Machine-learning estimates, not calculations

ML-estimated HSE06 predicts that a nearest-neighbor pair of a N atom at an interstitial site and a Li atom occupying a C site in 4H-SiC (remark: shallow levels aren't counted) has a +2/+1 thermodynamic level (from VBM) of 0.74 eV.
ML-HSE06 gives N on the O sublattice adjacent to an extra K atom between lattice sites in Hf0.5Zr0.5O2 in hafnia's polar orthorhombic form, with Hf and Zr in alternate (001) planes (remark: shallow levels aren't counted) a +4/+2 thermodynamic level (from VBM) of 1.55 eV.